Rough figures, taken from calculations and perturbed at random.

For a system consisting of antimony diffusing interstitially in ZnSe (3+ charge state), the approximate HSE06 hybrid DFT migration barrier (in all three dimensions) is about 0.4 eV.
Approximate HSE06 hybrid DFT puts the transition level below conduction band (+2/+1) for the arsenic-aluminum pair (AsC–AlC) in diamond (C) at 4.9 eV.
Question: For the AlAs0.125P0.375Sb0.5/Zn0.875Cd0.125S0.5Te0.5 interface on a (110) InP substrate, what is the hole barrier from the first layer into the second in approximate HSE06 + SOC? Answer: 0.47 eV.
We report the approximate HSE06 hybrid DFT binding energy (positive if they attract) (Si_Hf(+1) + Cu_i(+2) → Si_Hf–Cu_i(+3)) for the copper-silicon pair (Cu_i–Si_Hf) in monoclinic HfO2 (P21/c) as 0.96 eV.
With exchange and correlation described by approximate r2SCAN meta-GGA, the lowest energy found relative to the nearest pair (charge -1, 4.47 Å apart) for the vacancy-chlorine pair (VZn–ClS) in zinc blende ZnS is about 0.7 eV.
The approximate r2SCAN+rVV10 with HSE06 band edges data give the valence offset (film less substrate) for Pm-3m PbTiO3(100) on I41/amd TiO2(112) as about 2.6 eV.
The value we adopt for the approximate r2SCAN+rVV10 with HSE06 band edges electron barrier from the lower sheet into the upper of 1L-GaS/1L-Sb2Te2Se is 0.92 eV.
Within the approximate r2SCAN meta-GGA approximation, the segregation energy (from the interior of Al0.25Ga0.75As) for Bi_As at the Al0.25Ga0.75As/GaAs(001) interface (0.78×10¹⁴ cm⁻²) takes the value -0.18 eV.
Q: What is the approximate r2SCAN meta-GGA transition level above valence band (+3/+1) for As vacancy in zinc-blende GaAs (F-43m) (remark: v_As can rearrange into a lower defect)? A: about 0.1 eV.
When Li on Mg's site next to Li on Mg's site in MgO (Fm-3m) is treated with approximate HSE06 hybrid DFT, the binding energy (positive if they attract) (between neutral defects) is about 1.0 eV.
Estimated migration barrier (in all three dimensions) for fluorine diffusing interstitially in C (Fd-3m, diamond-cubic, 1+ charge state) (remark: The program warned of excitonic_instability at the lowest form or on the highest hop, so an electronic state may not be the lowest; At the highest saddle the closed shell isn't the lowest electronic state; If the spin changes on the way, to 2 unpaired electrons, the barrier in HSE06 could be as low as 4.49 eV) (approximate r2SCAN meta-GGA): 4.22 eV.
Within the approximate r2SCAN with HSE06 band edges approximation, the electron barrier for the Eu/In2AsP (001) interface (remark: this method failed a lab check: a barrier's change between two contacts on one III–V crystal; this method failed a lab check: a barrier's change between two nitrides or other such compounds on Si or Ge) takes the value -0.93 eV.
Q: What is the approximate HSE06 hybrid DFT transition level above valence band (0/-1) for P on In's site next to a vacancy of In in zinc-blende InP (F-43m) (remark: P_In–v_In can rearrange into a lower defect)? A: about 0.59 eV.
The migration barrier (in all three dimensions) obtained with approximate HSE06 hybrid DFT for chromium diffusing interstitially in Si (1+ charge state, unpaired electrons: 5) is 0.80 eV.
Entry for the hydrogen-aluminum pair (H_i–Al_Zr) in ordered Hf0.5Zr0.5O2 (Pc, chemically ordered alloy): approximate HSE06 hybrid DFT binding energy (positive if they attract) (between neutral defects) = about 4.8 eV.
Q: What is the approximate r2SCAN meta-GGA upper bound on the migration barrier (in all three dimensions) for v_O-mediated F_O diffusion in Ga2O3 (C2/m, β-phase, 3+ charge state) (remark: The guest and the vacancy have formal charges of one sign, so they may repel, and be kept together only by the definition)? A: about 2.73 eV.
For the hydrogen-magnesium pair (H_i–Mg_Hf) in ordered Hf0.5Zr0.5O2 (Pc, chemically ordered alloy), the transition level below conduction band (-1/-3) at the approximate HSE06 hybrid DFT level of theory is 1.11 eV.
Applied to the vacancy-hafnium pair (VO–HfZr) in monoclinic ZrO2, approximate r2SCAN meta-GGA gives the transition level above valence band (+1/0) as about 2.95 eV.
